Learned estimates of DFT results (not first-principles results)

a-Zr8As57Se35 was studied in ML-r2SCAN+rVV10 (remark: a learned potential made the glass), where its formation energy relative to the pure elements equals -0.1 eV per atom.

Within ML-r2SCAN+rVV10, a-Ge0.52Y0.48O0.88N0.587 (remark: a learned potential made the glass) is found to have a formation energy relative to the pure elements of -2.1 eV per atom.

Within ML-r2SCAN+rVV10, amorphous Zn53Sn36Zr11 oxide (remark: a learned potential made the glass) is found to have a formation energy relative to the pure elements of -1.9 eV per atom.

Within ML-r2SCAN+rVV10, W72C28 metallic glass (ρ = 2.454 g/cm³) (remark: a learned potential made the glass) is found to have a formation energy relative to the pure elements of 0.5 eV per atom.